Estimates for ideal, clean interfaces

## film of monoclinic MoO2(010) on cubic Mo3Si(110)
estimated r²SCAN+rVV10 results
interfacial work of separation: 2.99 J m-2

## film of orthorhombic InPO4(112) on cubic KCl(100)
estimated r²SCAN+rVV10 results
interfacial work of separation: 0.42 J m-2

## I4/mmm MoSi2(001) on Fm-3m CdO(100)
estimated r²SCAN+rVV10 results
remark: this method failed a lab check: work of separation
interfacial work of separation: 3.09 J m-2

## film of rhombohedral RbDyO2(10-14) on cubic InAs(110)
estimated r²SCAN+rVV10 results
interfacial work of separation: 0.52 J m-2